formula & functional & remark & DC dielectric constant \\
\hline
amorphous Sn41In31Mo18Al10 oxide & ML-r²SCAN & a learned potential made the glass & 14.8 \\
a-Ba$_{0.58}$Si$_{0.17}$S$_{0.25}$ & ML-r²SCAN & a learned potential made the glass & 17.8 \\
a-Zn$_{0.67}$Hf$_{0.33}$O$_{1.33}$ & ML-r²SCAN & a learned potential made the glass & 15.8 \\
amorphous zinc aluminum yttrium oxynitride (Al/(Zn+Al+Y) = 0.25, Y/(Zn+Al+Y) = 0.09, N/(N+O) = 0.3) & ML-r²SCAN & a learned potential made the glass & 13.0 \\
a-In$_{0.6}$Ga$_{0.27}$Zn$_{0.13}$O$_{1.44}$ & ML-r²SCAN & a learned potential made the glass & 14.7 \\
a-SiAlCaO$_{x}$N$_{y}$ (Si:Al:Ca = 60:32:8, O:N = 55:45) & ML-r²SCAN & a learned potential made the glass & 8.1 \\
a-Te0.62Ba0.35Bi0.03O1.64 & ML-r²SCAN & a learned potential made the glass & 14.7 \\
a-Sn$_{0.45}$In$_{0.37}$Zn$_{0.12}$La$_{0.06}$O$_{1.665}$ & ML-r²SCAN & a learned potential made the glass & 15.8 \\
a-Ge$_{0.4}$As$_{0.22}$Te$_{0.29}$S$_{0.09}$ & ML-r²SCAN & a learned potential made the glass & 23.2 \\
a-HfAlO$_{x}$N$_{y}$ (Hf:Al = 68:32, O:N = 62:38) & ML-r²SCAN & a learned potential made the glass & 19.3 \\
a-Ta$_{0.55}$Zr$_{0.3}$Bi$_{0.15}$O$_{2.2}$ & ML-r²SCAN & a learned potential made the glass & 21.7 \\
amorphous Ge21Sb21Se58 & ML-r²SCAN & a learned potential made the glass & 18.4 \\
amorphous Si50Al35Sr15 oxynitride with 63% N & ML-r²SCAN & a learned potential made the glass & 9.6 \\
a-La$_{0.7}$Al$_{0.16}$Si$_{0.14}$O$_{1.57}$ & ML-r²SCAN & a learned potential made the glass & 20.3 \\
amorphous Ta56B44 oxide & ML-r²SCAN & a learned potential made the glass & 11.7 \\
a-Al$_{0.81}$Ti$_{0.16}$Hf$_{0.03}$O$_{1.595}$ & ML-r²SCAN & a learned potential made the glass & 11.2 \\
a-TaAlO$_{x}$N$_{y}$ (Ta:Al = 82:18, O:N = 79:21) & ML-r²SCAN & a learned potential made the glass & 19.1 \\
a-Al$_{0.45}$B$_{0.44}$Y$_{0.11}$O$_{1.5}$ & ML-r²SCAN & a learned potential made the glass & 7.32 \\
amorphous Si90Al7Se3 oxide & ML-r²SCAN & a learned potential made the glass & 3.93 \\
a-Hf$_{0.58}$Al$_{0.23}$Ti$_{0.19}$O$_{1.885}$ & ML-r²SCAN & a learned potential made the glass & 18.3 \\
amorphous Sn53In26Fe21 oxide & ML-r²SCAN & a learned potential made the glass & 15.1 \\
a-In$_{0.1}$Ge$_{0.21}$Si$_{0.39}$Te$_{0.3}$ & ML-r²SCAN & a learned potential made the glass & 21.0 \\
amorphous In15Se85 & ML-r²SCAN & a learned potential made the glass & 13.1 \\
a-In$_{0.58}$Si$_{0.42}$O$_{1.71}$ & ML-r²SCAN & a learned potential made the glass & 10.4 \\